A (001) slab of triclinic Pt15Ir5Co4 (P-1) was studied in an ML model of the study of adsorption in HSE06 (starting from r²SCAN's structures), where its E_ads(O) from HSE06 equals 1.75 eV.
Within ML-r²SCAN, tetragonal CuCa2LiN2 (P4_2/mnm) is found to have a static dielectric constant ε_0 of 14.0.
rhombohedral InKH (R-3m) was studied in ML-r²SCAN+rVV10, where its ΔE_f equals -0.23 eV atom⁻¹.
Within ML-r²SCAN+rVV10 with HSE06 band edges, a CuS(0001) [P6_3/mmc] contact on Li2PdO2(001) [Immm] (remark: this method failed a lab check) is found to have a barrier height Φ_Bn of 1.22 eV.
beta-BiKS2 was studied in ML-r²SCAN and r²SCAN+rVV10, where its static dielectric constant ε_0 equals 43.8.
Within ML-r²SCAN+rVV10, PbTe(100) [Fm-3m] on AlP(100) [F-43m] (remark: this method failed a lab check) is found to have an ideal work of separation of 0.83 J/m².
tetragonal Ga5CuTi4 (P4mm) was studied in ML-r²SCAN, where its plasma energy equals 3.69 eV.
orthorhombic Sn2CuRh2 (Pmma) was studied in ML-r²SCAN, where its plasma energy equals 4.52 eV.
Within an ML model of a dielectric-dependent hybrid+SOC, the β-In0.25Ga1.75O3/β-AlIn0.25Ga0.75O3 heterojunction on a (−201) β-Ga2O3 substrate (remark: this method failed a lab check) is found to have a conduction band offset ΔE_c (positive if lower in β-In0.25Ga1.75O3) of 0.66 eV.
rhombohedral Ni2CdC3O9 (R-3c) was studied in ML-r²SCAN+U (remark: without LO-TO splitting), where its highest Γ-point phonon frequency equals 1497 1/cm.
amorphous La52Mo40Al8 oxide was studied in ML-r²SCAN+rVV10 (remark: a learned potential made the glass), where its volumetric mass density equals 5.78 g/cm^3.
Within ML-r²SCAN, a crystalline AlHf/amorphous HfO2 gate stack (remark: a learned potential made the glass) is found to have an unrelaxed interfacial separation energy per unit area of 3.20 J/m².